# Approximate values from a learned model for possibly hypothetical materials (not first-principles results)

- a-Ga<sub>0.13</sub>As<sub>0.34</sub>Se<sub>0.53</sub>: ML-HSE06 hybrid DFT (remark: a learned potential made the glass) predicted band gap excluding tail states 2.1 eV
- a-SiAlScO<sub>x</sub>N<sub>y</sub> (Si:Al:Sc = 66:26:8, O:N = 65:35): ML-r2SCAN meta-GGA (remark: a learned potential made the glass) predicted bandgap energy with band tails included 3.1 eV
- a-SiTaAlO<sub>x</sub>N<sub>y</sub> (Si:Ta:Al = 66:24:10, O:N = 81:19): ML-r2SCAN meta-GGA (remark: a learned potential made the glass) predicted bandgap energy with band tails included 2.7 eV
- a-Si<sub>0.11</sub>B<sub>0.24</sub>Se<sub>0.31</sub>S<sub>0.34</sub>: ML-HSE06 hybrid DFT (remark: a learned potential made the glass) predicted band gap excluding tail states 3.1 eV
- a-Al<sub>0.54</sub>Si<sub>0.35</sub>La<sub>0.11</sub>O<sub>1.675</sub>: ML-r2SCAN meta-GGA (remark: a learned potential made the glass) predicted bandgap energy with band tails included 4.3 eV
- a-Ti<sub>0.52</sub>Al<sub>0.36</sub>Si<sub>0.12</sub>O<sub>1.82</sub>: ML-r2SCAN meta-GGA (remark: a learned potential made the glass) predicted bandgap energy with band tails included 2.9 eV
- a-Y<sub>0.51</sub>Si<sub>0.33</sub>Sc<sub>0.09</sub>Al<sub>0.07</sub>O<sub>1.665</sub>: ML-HSE06 hybrid DFT (remark: a learned potential made the glass) predicted bandgap energy with band tails included 5.5 eV
- a-SiAlO<sub>x</sub>N<sub>y</sub> (Si:Al = 65:35, O:N = 65:35): ML-r2SCAN meta-GGA (remark: a learned potential made the glass) predicted bandgap energy with band tails included 3.6 eV
- a-SiScLaO<sub>x</sub>N<sub>y</sub> (Si:Sc:La = 52:28:20, O:N = 88:12): ML-r2SCAN meta-GGA (remark: a learned potential made the glass) predicted bandgap energy with band tails included 3.6 eV
- a-Ge<sub>0.07</sub>Si<sub>0.23</sub>Se<sub>0.7</sub>: ML-HSE06 hybrid DFT (remark: a learned potential made the glass) predicted band gap excluding tail states 2.7 eV
- a-Al<sub>0.71</sub>Nb<sub>0.19</sub>Si<sub>0.1</sub>O<sub>1.74</sub>: ML-r2SCAN meta-GGA (remark: a learned potential made the glass) predicted bandgap energy with band tails included 3.4 eV
- a-SiTaScSrO<sub>x</sub>N<sub>y</sub> (Si:Ta:Sc:Sr = 50:29:17:4, O:N = 76:24): ML-HSE06 hybrid DFT (remark: a learned potential made the glass) predicted bandgap energy with band tails included 3.9 eV
- a-SiMgYO<sub>x</sub>N<sub>y</sub> (Si:Mg:Y = 62:19:19, O:N = 76:24): ML-HSE06 hybrid DFT (remark: a learned potential made the glass) predicted bandgap energy with band tails included 4.6 eV
- a-SiMgO<sub>x</sub>N<sub>y</sub> (Si:Mg = 68:32, O:N = 66:34): ML-r2SCAN meta-GGA (remark: a learned potential made the glass) predicted bandgap energy with band tails included 3.4 eV
- amorphous Ti62Si20Al18 oxide: ML-HSE06 hybrid DFT (remark: a learned potential made the glass) predicted bandgap energy with band tails included 4.1 eV
- a-Ge<sub>0.48</sub>Sb<sub>0.11</sub>S<sub>0.41</sub>: ML-r2SCAN+D3 (remark: a learned potential made the glass) predicted band gap excluding tail states 1.3 eV
- amorphous Al56As44 oxide: ML-r2SCAN meta-GGA (remark: a learned potential made the glass) predicted bandgap energy with band tails included 3.6 eV
- amorphous La53Sr28Ti19 oxide: ML-HSE06 hybrid DFT (remark: a learned potential made the glass) predicted bandgap energy with band tails included 4.6 eV
- amorphous Al59La29Ta12 oxide: ML-HSE06 hybrid DFT (remark: a learned potential made the glass) predicted bandgap energy with band tails included 5.3 eV
- a-Si<sub>0.06</sub>As<sub>0.13</sub>Sb<sub>0.16</sub>Se<sub>0.19</sub>S<sub>0.46</sub>: ML-HSE06 hybrid DFT (remark: a learned potential made the glass) predicted band gap excluding tail states 2.4 eV
- a-Ga<sub>0.35</sub>Si<sub>0.2</sub>Se<sub>0.45</sub>: ML-HSE06 hybrid DFT (remark: a learned potential made the glass) predicted band gap excluding tail states 2.3 eV
- a-Al<sub>0.5</sub>Ga<sub>0.39</sub>Sc<sub>0.11</sub>O<sub>1.5</sub>: ML-HSE06 hybrid DFT (remark: a learned potential made the glass) predicted bandgap energy with band tails included 4.8 eV
- a-Ga<sub>0.08</sub>Se<sub>0.6</sub>S<sub>0.32</sub>: ML-HSE06 hybrid DFT (remark: a learned potential made the glass) predicted band gap excluding tail states 2.2 eV
- a-As<sub>0.22</sub>Te<sub>0.55</sub>Se<sub>0.23</sub>: ML-r2SCAN+D3 (remark: a learned potential made the glass) predicted band gap excluding tail states 1.1 eV
- amorphous Si47Ta36Y17 oxynitride with 40% N: ML-HSE06 hybrid DFT (remark: a learned potential made the glass) predicted bandgap energy with band tails included 3.5 eV
- a-Si<sub>0.58</sub>Ta<sub>0.42</sub>O<sub>2.21</sub>: ML-r2SCAN meta-GGA (remark: a learned potential made the glass) predicted bandgap energy with band tails included 4.1 eV
- amorphous Sb57Sr43 oxynitride with 7% N: ML-r2SCAN meta-GGA (remark: a learned potential made the glass) predicted bandgap energy with band tails included 2.7 eV
- a-Ge<sub>0.54</sub>Al<sub>0.4</sub>Ta<sub>0.06</sub>O<sub>1.83</sub>: ML-HSE06 hybrid DFT (remark: a learned potential made the glass) predicted bandgap energy with band tails included 4.8 eV
- a-Si<sub>0.47</sub>Ta<sub>0.43</sub>Y<sub>0.1</sub>O<sub>2.165</sub>: ML-r2SCAN meta-GGA (remark: a learned potential made the glass) predicted bandgap energy with band tails included 3.9 eV
- a-Si<sub>0.76</sub>Ti<sub>0.24</sub>O<sub>2</sub>: ML-r2SCAN meta-GGA (remark: a learned potential made the glass) predicted bandgap energy with band tails included 3.7 eV
- a-Si<sub>0.59</sub>Sr<sub>0.31</sub>Al<sub>0.1</sub>O<sub>1.64</sub>: ML-HSE06 hybrid DFT (remark: a learned potential made the glass) predicted bandgap energy with band tails included 5.4 eV
- a-SiMgAlTiO<sub>x</sub>N<sub>y</sub> (Si:Mg:Al:Ti = 35:34:25:6, O:N = 80:20): ML-r2SCAN meta-GGA (remark: a learned potential made the glass) predicted bandgap energy with band tails included 2.8 eV